Approximate values from a learned model for materials that may not exist (not first-principles results).

orthorhombic Al6S6ClF in Pnma, No. 62 | ML-r²SCAN+rVV10 | estimated E_g (direct) 2.82 eV
monoclinic ZrSc5C6 in P2/m, No. 10 | ML-DFT (r2SCAN) | figure of merit ρλ along the optimal transport axis 12.9 ×10⁻¹⁶ Ω m²
EuTiCo3As5 in P63/mmc | ML-DFT (r2SCAN) | DOS(E_F) 0.522 per eV per atom
monoclinic Ag2K2SiO4 in P2/c, No. 13 | ML-DFT (r2SCAN) | hole polaron coupling constant (Froehlich alpha) 5.6
U3Al2N2 in I4/mmm | ML-DFT (r2SCAN) | DOS(E_F) 0.65 per eV per atom
rhombohedral V16Ti7SiO56 in R-3, No. 148 | ML-DFT (r2SCAN) | atomization energy per atom 6.16 eV/atom
monoclinic Au2Pd6Hf in C2/m, No. 12 | ML-DFT (r2SCAN) | reflectivity at 450 nm 55.2 %
orthorhombic F8H6N2O4 in C2221, No. 20 | ML-r²SCAN+rVV10 | Poisson's coefficient ν 0.309